formula  space group  theory  hole effective mass mp* [m_0]
N₂₄H₂₆Cr  P1̄  ML-r2SCAN+rVV10  14.4
Ac2ZnGa2Mo4O19  P312  ML-r2SCAN  5.5
Sb3AlVS7  P63  ML-r2SCAN  4.8
Li₇Y₄Nb₂AlC₆O₂₈  P1  ML-r2SCAN  13.1
Ra4Sr9Ca3S16  P4/mmm  ML-r2SCAN  0.98
Rb2MgSiTe4  I-42m  ML-r2SCAN+rVV10  0.95
Ba₂CdSi₂O₇  P4̄2₁m  ML-r2SCAN  3.9
Ba4Sc3B2H6O9  Cm  ML-r2SCAN  5.0
Cs₃Ba₃CeY₂Ta₂S₁₄  C2/m  ML-r2SCAN+rVV10  28.4
SmYGeTeO₇  P4̄2m  ML-r2SCAN  2.69
BeGaPSe  R3m  ML-r2SCAN  0.45
NaLi₃S₂  C2/m  ML-r2SCAN  1.51